Crystal; Space group; Method; VB spin splitting [meV]
orthorhombic CsRbAlF₅; Pmn2₁; ML-r2SCAN + SOC; 0.40
Si4H5AgN4Cd2; P-1; ML-r2SCAN + SOC; 0.00
orthorhombic Si₂SnH₃Se₃F₃; Pnnm; ML-r2SCAN + SOC; 0.00
cubic Rb₂NaLaF₆; Fm3̄m; ML-r2SCAN + SOC; 0.00
TiFeRuSi; F-43m; ML-r2SCAN + SOC; 0.00
monoclinic SrInSi₂AgSe₆; C2/c; ML-r2SCAN + SOC; 0.00
hexagonal La₄Lu₂Ag₃Au₃Se₈S₄; P6̄m2; ML-r2SCAN + SOC; 0.00
Na2CrO3(SeO3); P213; ML-r2SCAN + SOC; 1.27
Rb3Ba4Ga3Sb2S10; P1; ML-r2SCAN + SOC; 2.00
orthorhombic TlBeRhSe₃; Cmcm; ML-r2SCAN + SOC; 0.00
MgGaCo2F10; P3m1; ML-r2SCAN + SOC; 0.01
monoclinic CuNbCO₅; P2₁/c; ML-r2SCAN + SOC; 0.00
LiF; I41/amd; ML-r2SCAN + SOC; 0.00
BaSr2PbF8; R-3m; ML-r2SCAN + SOC; 0.00
trigonal SnAsF₆; P3̄1c; ML-r2SCAN + SOC; 0.00
Li2CdBiH; P21/m; ML-r2SCAN + SOC; 0.00
SrGa2Al2O7; R32; ML-r2SCAN + SOC; 0.09
monoclinic Cs₄BeZnPO₅F₃; P2; ML-r2SCAN + SOC; 0.33
monoclinic Ba₆SeS₅; C2/m; ML-r2SCAN + SOC; 0.00
monoclinic Sr₂P₂SiO₉; P2₁; ML-r2SCAN + SOC; 0.04
orthorhombic CdGa₂O₄; Imma; ML-r2SCAN + SOC; 0.00
tetragonal Na₂ScYSe₄; I4̄; ML-r2SCAN + SOC; 0.01
orthorhombic NaLiNb₂O₆; Pna2₁; ML-r2SCAN + SOC; 0.00
tetragonal RbCuIn₂S₄; I4̄; ML-r2SCAN + SOC; 0.15